Machine-learning estimates for materials that may not exist:

intermetallic Y3Mn7Hf2 (R-3m, #166) | ML-r²SCAN | elastic constant (C11) 143 GPa